## Hf5Ta4 (C2/m)
ML-r2SCAN meta-GGA results
worst-axis ρ0λ: 14.1 ×10⁻¹⁶ Ω m²

## Ga5 Mg1 Ni1 (P4/mmm)
ML-r2SCAN meta-GGA results
worst-axis ρ0λ: 11.2 ×10⁻¹⁶ Ω m²